1. O10H10V4 (space group P-1): ML-r2SCAN+rVV10 elastic constant (C13) 49 GPa
2. Zr2HfS6 (space group Fmmm): ML-r2SCAN shifted to the HSE06 gap estimated onset above band gap 0.699 eV